Machine-learning estimates, not calculations

ML-predicted HSE run on monoclinic indium gallium zinc oxide (InGaZnO4) (space group P2/m), Al replacing Ga next to Na replacing Ga, alloy with ordered site occupancy finished: pair binding energy for Al_Ga⁰ + Na_Ga⁰ → (Al_Ga–Na_Ga)⁰ (positive = bound) = 0.12 eV
surrogate HSE run on 2H-MoS2 (space group P63/mmc), Ni on Mo's site next to interstitial Cl finished: pair binding energy for neutral pair from neutral constituents (positive = bound) = 1.49 eV
ML-estimated HSE run on h-BN, Zn replacing B next to Ni at an interstitial site finished: pair binding energy for Zn_B⁻¹ + Ni_i⁺¹ → (Zn_B–Ni_i)⁰ (positive = bound) = 1.96 eV
surrogate HSE run on fluorite-type CaF2 (space group Fm-3m), Ta_i diffusion, q=+3 finished: migration barrier = 2.62 eV
estimated r²SCAN run on zinc-blende ZnS (space group F-43m), interstitial vanadium diffusion, q=0 finished: migration barrier = 1.11 eV
ML-HSE run on α-Al2O3, F replacing O next to S replacing O finished: pair binding energy for F_O⁻¹ + S_O⁰ → (F_O–S_O)⁻¹ (positive = bound) = 0.78 eV
estimated HSE run on tetragonal ZrSiO4 (space group I41/amd), Be replacing Zr next to P replacing O finished: pair binding energy for Be_Zr⁻² + P_O⁻¹ → (Be_Zr–P_O)⁻³ (positive = bound) = 0 eV
ML-predicted HSE run on diamond cubic Si (space group Fd-3m), As on Si's site next to interstitial Co (remark: shallow levels aren't counted) finished: double donor level (+2/+1) above E_v = 0.66 eV
ML-predicted HSE run on ferroelectric orthorhombic HfO2, Sn replacing Hf next to Y replacing Hf finished: pair binding energy for Sn_Hf⁰ + Y_Hf⁺¹ → (Sn_Hf–Y_Hf)⁺¹ (positive = bound) = 0.2 eV
surrogate HSE run on low quartz (SiO2), Hf replacing Si next to Sr replacing Si finished: pair binding energy for Hf_Si⁰ + Sr_Si⁻² → (Hf_Si–Sr_Si)⁻² (positive = bound) = 0.11 eV
ML-HSE run on diamond (C), Ti at a substitutional site next to Fe at an interstitial site finished: pair binding energy for Ti_C⁰ + Fe_i⁺¹ → (Ti_C–Fe_i)⁺¹ (positive = bound) = 0.96 eV
estimated HSE run on 3C-SiC (space group F-43m), N replacing C next to Co at an interstitial site (remark: shallow levels aren't counted) finished: double donor level (+2/+1) above E_v = 2.05 eV